Machine-learning estimates for possibly hypothetical materials (not simulated directly):

Calculations on Ba2Na2Mg3Te2S7O5 (space group P-1, No. 2) with ML-r2SCAN0 yield a ΔHf of -1.7 eV atom⁻¹.
Calculations on inverse spinel MgIn2S4 (space group Imma, No. 74) with ML-r2SCAN+rVV10 yield a ΔHf of -1.0 eV atom⁻¹.